A fitted model's guesses for possibly hypothetical materials

ML-DFT (r2SCAN) gives AlCr3Te6 (space group I41/amd) a plasma frequency of 0.88 eV.

ML-DFT (r2SCAN) predicts that Ba8FeCo4Rh7 (space group P-6m2) has a plasma frequency of 1.88 eV.

ML-DFT (r2SCAN) gives Sc3SiIr (space group P21/m) a plasma frequency of 2.07 eV.

ML-r2SCAN+rVV10 predicts that Cr2AuTa4P12 (space group C2/m) has a plasma frequency of 2.01 eV.

ML-DFT (r2SCAN) predicts that Hg2GeSb2As3 (space group P3m1) has a plasma frequency of 3.40 eV.

ML-DFT (r2SCAN) gives V3B6Pd10Pt10 (space group Cmmm) a plasma frequency of 3.19 eV.

ML-r2SCAN+rVV10 predicts that Pu4SnSeS2 (space group P1) has a plasma frequency of 0.85 eV.

ML-DFT (r2SCAN) gives TiCo7NiGe2 (space group Pm) a plasma frequency of 2.69 eV.

ML-DFT (r2SCAN) predicts that Rh2ZrSn (space group P63/mmc) has a plasma frequency of 4.18 eV.

ML-r2SCAN, from the Fermi surface gives Ta4In3Te3Mo2Pd3 (space group P4mm) a mean plasma frequency of 2.93 eV.

ML-DFT (r2SCAN) predicts that Ti2Os2In (space group Imm2) has a plasma frequency of 2.91 eV.

ML-DFT (r2SCAN) predicts that Sm9Ge4Pt2Rh2 (space group R3) has a plasma frequency of 1.49 eV.

ML-r2SCAN+rVV10, from the Fermi surface gives Mg5Te4I (space group R-3) a mean plasma frequency of 2.61 eV.

ML-DFT (r2SCAN) predicts that LaYPdAg (space group F-43m) has a plasma frequency of 4.80 eV.

ML-DFT (r2SCAN) gives Ca3Al4Si6 (space group P-3m1) a plasma frequency of 2.20 eV.

ML-r2SCAN+rVV10 gives AuSr2Cu (space group P-42m) a plasma frequency of 3.91 eV.